Surrogate-model predictions

[estimated r2SCAN] Al2O3 (space group C2/m), migration of interstitial F, θ-phase, charge +1: migration energy = 1.36 eV